Approximate values from a learned model for real and hypothetical materials (not simulated directly):

Task: estimate the ML-DFT-r2SCAN result for amorphous Ga52Te29Se19 (remark: a learned potential made the glass).
Answer: static dielectric constant 15.0

Task: estimate the ML-DFT-r2SCAN result for Ge–Te–Se–S glass (43 at.% Ge, 28 at.% Te, 23 at.% Se and 6 at.% S) (remark: a learned potential made the glass).
Answer: static dielectric constant 20.9